formula, space group, method, Poisson's ratio ν
Zr5CuZn4, P4/mmm, ML-r2SCAN meta-GGA, 0.342
LaRh6Co2, P4/mmm, ML-r2SCAN meta-GGA, 0.319
K2In2Ti3O10, I4/mmm, ML-r2SCAN meta-GGA, 0.313
CrRu5, Cmmm, ML-r2SCAN meta-GGA, 0.236
Ti2Nb7SiSn2, Cmmm, ML-r2SCAN meta-GGA, 0.336
V3WTe7Se, R3m, ML-r2SCAN meta-GGA, 0.230
Ca2NiPt4Al3, P-4m2, ML-r2SCAN meta-GGA, 0.357
Sr2ScPd3Sb4, P-4m2, ML-r2SCAN meta-GGA, 0.361
BaAgAuSb2, P4/nmm, ML-r2SCAN meta-GGA, 0.338
CeNiTe, P4_12_12, ML-r2SCAN meta-GGA, 0.307
Zn4Au3Cu, P4/mmm, ML-r2SCAN meta-GGA, 0.411
TiWAl6, P4/mmm, ML-r2SCAN meta-GGA, 0.192
Zr2CuGa3, Cm, ML-r2SCAN meta-GGA, 0.251
Ba4ScTa3O12, Im-3m, ML-r2SCAN meta-GGA, 0.260
LaThN2I, P21/m, ML-r²SCAN+rVV10, 0.282
Hf3Zr6Fe3C4N2, P6_3/mmc, ML-r2SCAN meta-GGA, 0.238
ScIr2Sn2, I4/mmm, ML-r2SCAN meta-GGA, 0.379
MgNiSe2, P-1, ML-r2SCAN meta-GGA, 0.274
Be3FeO4, I-4, ML-r²SCAN+U, 0.284
SmMgSb, I4/mmm, ML-r2SCAN meta-GGA, 0.242
Sc2MnZnC, P4/mmm, ML-r2SCAN meta-GGA, 0.198
Zr2AgBiZn, P2_1/m, ML-r2SCAN meta-GGA, 0.332
Mg3In4Ag2SnSe12, Cm, ML-r²SCAN+rVV10, 0.346
Ca4Ag7Pd2Au3, Pnma, ML-r2SCAN meta-GGA, 0.353